{"formula": "Zn2GeO3", "sg": "P21/c", "case": "(111) surface", "xc": "ML-DFT-r2SCAN", "surface energy γ [J/m2]": 0.53}